Machine-learning estimates, not calculations

{"compound": "orthorhombic YSi(111) covered by fcc Pd(110)", "method": "estimated r2SCAN+rVV10", "work of separation W_sep [J/m^2]": 3.89}
{"compound": "orthorhombic LaRh(010) covered by orthorhombic Pd₂B(110)", "method": "estimated r2SCAN+rVV10", "work of separation W_sep [J/m^2]": 2.24}
{"compound": "hexagonal Mg(0001) covered by orthorhombic YSi(111)", "method": "estimated r2SCAN+rVV10", "work of separation W_sep [J/m^2]": 1.42}
{"compound": "bcc Nb(110) covered by orthorhombic SrRuO₃(010)", "method": "estimated r2SCAN+rVV10", "work of separation W_sep [J/m^2]": 5.4}
{"compound": "hexagonal Nb₂GaC(101̄0) covered by monoclinic Nb₂Se(100)", "method": "estimated r2SCAN+rVV10", "work of separation W_sep [J/m^2]": 1.83}
{"compound": "I4/mcm CoSn2(101) on P-31m Li2ZrF6(20-21)", "method": "estimated r2SCAN+rVV10", "remark": "this method failed a lab check: work of separation", "work of separation W_sep [J/m^2]": 0.18}
{"compound": "R-3c NaNO3(10-11) on P42/nmc HfO2(100)", "method": "estimated r2SCAN+rVV10", "work of separation W_sep [J/m^2]": 0.78}
{"compound": "Pm-3m ScPd3(110) on P63/mmc Ti(10-11)", "method": "estimated r2SCAN+rVV10", "work of separation W_sep [J/m^2]": 4.5}
{"compound": "orthorhombic ScAlO₃(100) covered by Chevrel-phase Mo₃Te₄(112̄0)", "method": "estimated r2SCAN+rVV10", "remark": "this method failed a lab check: work of separation", "work of separation W_sep [J/m^2]": 0.6}
{"compound": "hexagonal Ta₄AlC₃(0001) covered by hexagonal Ru(101̄1)", "method": "estimated r2SCAN+rVV10", "work of separation W_sep [J/m^2]": 5.8}
{"compound": "cubic HfB₁₂(111) covered by orthorhombic Ti₆Ge₅(110)", "method": "estimated r2SCAN+rVV10", "work of separation W_sep [J/m^2]": 4.81}
{"compound": "rhombohedral SbI₃(0001) covered by hexagonal Sc₂O₂S(0001)", "method": "estimated r2SCAN+rVV10", "work of separation W_sep [J/m^2]": 0.25}
{"compound": "trigonal SrMg₂Sb₂(0001) covered by orthorhombic Cs₂Se₃(110)", "method": "estimated r2SCAN+rVV10", "work of separation W_sep [J/m^2]": 0.37}
{"compound": "cubic ZnS(110) covered by hexagonal AuSn(101̄1)", "method": "estimated r2SCAN+rVV10", "remark": "this method failed a lab check: work of separation", "work of separation W_sep [J/m^2]": 0.64}
{"compound": "anti-bixbyite Mg₃P₂(110) covered by tetragonal CuAlSe₂(101)", "method": "estimated r2SCAN+rVV10", "work of separation W_sep [J/m^2]": 1.17}
{"compound": "cubic ZrMo₂(110) covered by hexagonal Mg(101̄0)", "method": "estimated r2SCAN+rVV10", "work of separation W_sep [J/m^2]": 2.6}